ML estimates (not simulated directly).

ML-r²SCAN run on amorphous Zr54Fe46 oxynitride with 14% N (remark: a learned potential made the glass) finished: static relative permittivity = 21.8